Estimates for ideal, clean interfaces

| Compound | Theory | Remark | Result |
|---|---|---|---|
| Pm-3m ThRh3(110) on Pnma SrHfO3(001) | ML-predicted r2SCAN+rVV10 | this method failed a lab check: work of separation | work of separation (WoS) 2.29 J m⁻² |
| cubic TaN(100)/YPo(100) interface | ML-predicted r2SCAN+rVV10 | - | work of separation (WoS) 1.39 J m⁻² |
| Pmn21 WTe2(001) on P63/mmc MoTe2(0001) | ML-predicted r2SCAN+rVV10 | this method failed a lab check: work of separation | work of separation (WoS) 0.31 J m⁻² |
| HoMg(110)/Rb3AuO(100) interface | ML-predicted r2SCAN+rVV10 | this method failed a lab check: work of separation | work of separation (WoS) 1.24 J m⁻² |
| LuNiSb(100)/PbTe(100) interface | ML-predicted r2SCAN+rVV10 | - | work of separation (WoS) 1.56 J m⁻² |
| Nb2C(100)/La3TaO7(110) interface | ML-predicted r2SCAN+rVV10 | this method failed a lab check: work of separation | work of separation (WoS) 2.27 J m⁻² |
| Fm-3m Rh(111) on P63/m LaBr3(10-10) | ML-predicted r2SCAN+rVV10 | this method failed a lab check: work of separation | work of separation (WoS) 0.54 J m⁻² |
| Ga(100)/bcc W(100) interface | ML-predicted r2SCAN+rVV10 | - | work of separation (WoS) 4.14 J m⁻² |
| PtGeSe(010)/SnF3(110) interface | ML-predicted r2SCAN+rVV10 | - | work of separation (WoS) 0.31 J m⁻² |
| Nb2AlC(0001)/monoclinic MoO2(100) interface | ML-predicted r2SCAN+rVV10 | - | work of separation (WoS) 3.29 J m⁻² |
| TaRu(111)/hexagonal C(0001) interface | ML-predicted r2SCAN+rVV10 | - | work of separation (WoS) 1.32 J m⁻² |
| Sr2PdO3(001)/Sb2TeSe2(0001) interface | ML-predicted r2SCAN+rVV10 | - | work of separation (WoS) 0.44 J m⁻² |
| Li(110)/Pd-ended PdCoO2(0001) (delafossite structure) | ML-predicted r2SCAN+rVV10 | this method has passed no lab check, and failed one on pairs that react | interfacial cleavage energy 3.11 J m⁻² |
| ZrPtGe(100)/W2B(001) interface | ML-predicted r2SCAN+rVV10 | - | work of separation (WoS) 4.32 J m⁻² |
| P-43m Cu3TaSe4(100) on Pm-3m KZnF3(100) | ML-predicted r2SCAN+rVV10 | - | work of separation (WoS) 0.65 J m⁻² |
| Mo2N(100)/Bi2Te3(0001) interface | ML-predicted r2SCAN+rVV10 | this method failed a lab check: work of separation | work of separation (WoS) 1.32 J m⁻² |
| Cu3Al(021)/hexagonal GaN(10-10) interface | ML-predicted r2SCAN+rVV10 | this method failed a lab check: work of separation | work of separation (WoS) 1.91 J m⁻² |
| LaS(100)/Zn2SnO4(010) [spinel (110)] interface | ML-predicted r2SCAN+rVV10 | this method failed a lab check: work of separation | work of separation (WoS) 3.39 J m⁻² |
| NiSi(011)/SnO(001) interface | ML-predicted r2SCAN+rVV10 | this method failed a lab check: work of separation | work of separation (WoS) 0.74 J m⁻² |
| Ru2Si(010)/cubic CdSe(110) interface | ML-predicted r2SCAN+rVV10 | this method failed a lab check: work of separation | work of separation (WoS) 1.59 J m⁻² |
| LaBO3(011)/MgAl2O4(111) interface | ML-predicted r2SCAN+rVV10 | - | work of separation (WoS) 2.87 J m⁻² |
| Co2FeAl(100)/Hf5Si3(0001) interface | ML-predicted r2SCAN+rVV10 | - | work of separation (WoS) 4.21 J m⁻² |
| R-3 Ba2BiSbO6(11-20) on Pnma SrHfO3(001) | ML-predicted r2SCAN+rVV10 | - | work of separation (WoS) 2.61 J m⁻² |
| PtSb(10-11)/RuO2(100) interface | ML-predicted r2SCAN+rVV10 | - | work of separation (WoS) 1.35 J m⁻² |
| Pmn21 TaIrTe4(001) on Fm-3m CoSi2(111) | ML-predicted r2SCAN+rVV10 | - | work of separation (WoS) 0.6 J m⁻² |
| WSi2(001)/AcCl3(10-10) interface | ML-predicted r2SCAN+rVV10 | this method failed a lab check: work of separation | work of separation (WoS) 0.34 J m⁻² |
| ScAuSn(110)/hexagonal BN(0001) interface | ML-predicted r2SCAN+rVV10 | - | work of separation (WoS) 0.38 J m⁻² |
| Cu3Al(001)/PdCoO2(0001) interface | ML-predicted r2SCAN+rVV10 | - | work of separation (WoS) 4.76 J m⁻² |
| Rb2O(111)/NdOBr(001) interface | ML-predicted r2SCAN+rVV10 | - | work of separation (WoS) 0.25 J m⁻² |
| TiSi2(010) [Cmcm]/ZnV2O6(10-1) interface | ML-predicted r2SCAN+rVV10 | this method failed a lab check: work of separation | work of separation (WoS) 2.15 J m⁻² |
| cubic ZrO2(110)/CdZnTe2(112) [zincblende (110)] interface | ML-predicted r2SCAN+rVV10 | - | work of separation (WoS) 0.74 J m⁻² |
| CaNb2O6(010)/In2O3(110) interface | ML-predicted r2SCAN+rVV10 | - | work of separation (WoS) 1.34 J m⁻² |